Estimates from a network trained on simulations for real and hypothetical materials (not first-principles results)

ML-r2SCAN+rVV10 run on Sr5P3H (P63/mcm), (10-11) surface finished: directionally averaged tensile surface stress = 0.10 N/m
ML-r2SCAN run on InGa2U2 (211) surface (P4/mbm) finished: directionally averaged tensile surface stress = 0.80 N/m
ML-r2SCAN run on ordered W0.75Mo0.25C (010) surface (Fmm2) finished: directionally averaged tensile surface stress = 2.21 N/m
ML-r2SCAN+rVV10 run on AlCs3P2 (10-1) surface (P21/c) finished: directionally averaged tensile surface stress = 0.28 N/m